# Learned estimates of DFT results

monoclinic AlCdSbTe in C2, #5
functional: ML-DFT-r2SCAN
electronic permittivity by r2SCAN: 9.1

amorphous Ge32Sb23In16Se29
functional: ML-r²SCAN+rVV10
remark: a learned potential made the glass
density: 5.57 g/cm³

monoclinic Ni6Sn6ThZr2 in C2/m, #12, neutral nickel vacancy (V_Ni), Ni-rich conditions
functional: ML-DFT-r2SCAN
defect formation energy: 0.64 eV

interface of AlGaN (Al fraction 0.5625) with Mg0.375Cd0.125Zn0.5O (substrate: GaN(0001))
functional: ML-HSE06 + SOC
remark: this method failed a lab check
hole barrier from the first layer into the second: -0.13 eV

film of hexagonal GaN(10-10) on SrO(100)
functional: ML-r²SCAN+rVV10
remark: this method failed a lab check
work of separation: 1.16 J/m²

double perovskite Ca2InNbO6, substitutional chlorine impurity at the oxygen site (Cl_O)
functional: ML-r²SCAN with HSE06 band edges
remark: further charges may be stable
transition level above valence band (0/-1): 4.66 eV

Cr(110) on W-ended W2B(001) (CuAl2 structure)
functional: ML-r²SCAN+rVV10
remark: this method failed a lab check
work of separation: 5.22 J/m²

tetragonal Ag6BGe4P13Si4 in I-4, #82, phosphorus vacancy (V_P)
functional: ML-r²SCAN with HSE06 band edges
remark: further charges may be stable
transition level above valence band (0/-1): 0.35 eV

ScTiW2 in P4/nmm, (102) surface
functional: ML-BEEF-vdW, on RPBE's structures
adsorption energy of H by BEEF-vdW: -0.95 eV

MoLu on amorphous ZrO2
functional: ML-DFT-r2SCAN
remark: a learned potential made the glass; this method failed a lab check
effective work function: 3.60 eV

orthorhombic Mo8TaW3 in Immm, #71
functional: ML-DFT-r2SCAN
plasma frequency: 7.02 eV

hexagonal SiTa2V3 in P6/mmm, #191, (11-20) surface
functional: ML-r²SCAN+rVV10
work function: 3.84 eV

In0.46Ga0.39Zn0.15O1.425 glass
functional: ML-r²SCAN+rVV10
remark: a learned potential made the glass
Young's modulus: 108 GPa

glassy Co64Ni23B13
functional: ML-DFT-r2SCAN
remark: a learned potential made the glass
formation energy: 0.07 eV/atom

orthorhombic Mg2Se4Sn in Cmmm, #65
functional: ML-r²SCAN+rVV10
mean electron mass: 0.29 electron masses

V3Si–GaN(000-1) interface
functional: ML-DFT-r2SCAN
interface energy: 0.95 J/m²

AgTlPtO4 in Imma
functional: ML-DFT-r2SCAN
hole mass: 2.46 m_e

amorphous Sb49In14Te37
functional: ML-r²SCAN with HSE06's shift
remark: a learned potential made the glass; this method failed a lab check
predicted Tauc gap: 0.29 eV

monoclinic LaO6Sc3 in P21/m, #11, substitutional magnesium impurity at the scandium site (Mg_Sc)
functional: an ML model of the study of a defect (r²SCAN, against HSE06's band edges, with one trapped carrier's self-interaction removed)
remark: further charges may be stable
defect's formation energy in mid-gap, under the growth that favours it: -0.13 eV

tetragonal CdLu8 in I4/mmm, #139, (411) surface
functional: ML-r²SCAN+rVV10
work function: 3.39 eV

Ag3InGeO5 in Cm
functional: ML-r²SCAN, averaged at 300 K, over all directions
mean hole mass: 1.99 mₑ

monoclinic Ba6Ga5Rh6Zr4 in Cm, #8
functional: ML-DFT-r2SCAN
bulk modulus: 42.0 GPa

rhombohedral BiInTe2 in R3m, #160
functional: ML-DFT-HSE06
predicted band gap: 0.30 eV

Pm-3n Nb3Ge(111) on Pnma SrCO3(001)
functional: ML-r²SCAN+rVV10 with HSE06 band edges
remark: this method failed a lab check
electron barrier: 1.47 eV